* glassy aluminum yttrium tantalum oxide (Al0.91Y0.05Ta0.04O1.54): ML-r²SCAN+rVV10 (remark: a learned potential made the glass) mass density 3.62 g/cm3
* CsCuO(110) with an Ag(110) overlayer: ML-r²SCAN+rVV10 with HSE06 band edges (remark: this method failed a lab check) Schottky barrier height for electrons 1.28 eV
* junction between In0.1875Al0.8125As0.1875P0.8125 and Al0.3125In0.6875As, coherently strained to (001)-oriented GaAs: ML-HSE06+SOC (remark: this method failed a lab check) valence band offset (In0.1875Al0.8125As0.1875P0.8125 relative to In0.6875Al0.3125As) -0.83 eV
* Ag2 Ho1 Sc1 Se2 Te2 in P2/m, #10: ML-HSE06 hybrid DFT (remark: 4f levels left out) estimated VBM–CBM gap 1.28 eV
* Ge(100) covered by Pd3B: ML-r²SCAN with HSE06 band edges (remark: this method failed a lab check) Schottky barrier height for electrons 0.62 eV
* Al4 In1 Sb5 in I-4, #82: ML-r²SCAN+rVV10 B0 55 GPa
* B1 O1(111) surface in Cmcm, #63: an ML model of the study of adsorption in HSE06 (starting from r²SCAN's structures) H2O adsorption energy (HSE06) -0.90 eV
* Au2 K1 Zn4 in I4/mmm, #139, neutral zinc vacancy (V_Zn), Zn-rich chemical potentials: ML-r2SCAN meta-GGA ΔEf 0.19 eV
* amorphous Si78Al14Hf8 oxynitride with 35% N: ML-r²SCAN+rVV10 (remark: a learned potential made the glass) ΔEf -2.30 eV/atom
* As1 O6 Ti1 Tl1(0001) surface in P312, #149: ML-r2SCAN meta-GGA ionisation energy 7.50 eV
* Sr3P3N7 in P2/c, at 300 K: ML-r2SCAN meta-GGA lattice thermal conductivity without isotope scattering 4.9 W/m·K
* C8H9NO in P-1, #2: ML-r2SCAN meta-GGA optical permittivity ε_opt 2.88